# ML estimates for real and hypothetical materials

Ga (010)/W-terminated W<sub>2</sub>B (001) (CuAl2 type) was studied in ML-r2SCAN+rVV10 (remark: this method failed a lab check), where its reversible work per unit area to separate the interface into two free surfaces equals 3.66 J/m^2.
IrGa on top of Ga<sub>2</sub>AsSb (110) was studied in ML-DFT-r2SCAN, where its γ<sub>int</sub> equals 0.57 J/m^2.
Within ML-r2SCAN+rVV10, a two-layer Nb<sub>2</sub>Se<sub>6</sub>I slab (remark: this method failed a lab check) is found to have an energy per unit area required to separate the layers of 0.294 J/m^2.
Sc4BN5 in Pca21 was studied in ML-DFT-r2SCAN (remark: without LO-TO splitting), where its highest-frequency Γ mode without LO–TO splitting equals 977 cm⁻¹.